| Compound | Symmetry | System | Method | E<sub>m</sub> [eV] |
|---|---|---|---|---|
| Ni2ZnGeS4 | Pmn21 | Ni migration by the vacancy mechanism, charge: 1, path: the easiest | ML-r2SCAN on a learned potential's paths | 0.9 |
| Mo<sub>2</sub>SiO<sub>8</sub> | C222<sub>1</sub> | molybdenum diffusion via vacancies, ion charge: 1, path: the easiest | ML-HSE06 on a learned potential's paths | 2.3 |
| ZnTl<sub>2</sub>PbO<sub>6</sub> | R3 | migration of the zinc interstitial, ion charge: 2, path: the easiest | ML-HSE06 on a learned potential's paths | 1.0 |
| CaMn<sub>2</sub>In | Pmma | manganese diffusion via vacancies, path: the easiest | ML-r2SCAN on a learned potential's paths | 0.8 |
| RaNiO<sub>2</sub> | Cmcm | radium diffusion via vacancies, ion charge: 2, path: the easiest | ML-r2SCAN+U on a learned potential's paths | 1.6 |
| CaSi<sub>6</sub>N<sub>8</sub> | Imm2 | nitrogen diffusion via vacancies, ion charge: -3, path: the easiest | ML-r2SCAN on a learned potential's paths | 2.1 |
| Sr2Nb5O9 | P4/mmm | O migration by the interstitial mechanism, path: the easiest | ML-r2SCAN on a learned potential's paths | 0.6 |
| SrGe2O5 | P-1 | Sr migration by the vacancy mechanism, charge: 3, path: the easiest | ML-HSE06 on a learned potential's paths | 3.2 |
| NdHf<sub>2</sub>B<sub>2</sub> | I4/mmm | migration of the boron interstitial, path: the easiest | ML-r2SCAN on a learned potential's paths | 0.9 |
| MgZnGe | Pnma | migration of the germanium interstitial, path: the easiest | ML-r2SCAN on a learned potential's paths | 0.4 |
| La<sub>2</sub>Te<sub>3</sub>O<sub>12</sub> | P-3m1 | migration of the lanthanum interstitial, ion charge: 2, path: the easiest | ML-r2SCAN on a learned potential's paths | 1.9 |
| MgTeO3 | Pnma | Mg migration by the interstitial mechanism, charge: 2, path: the easiest | ML-HSE06 on a learned potential's paths | 0.6 |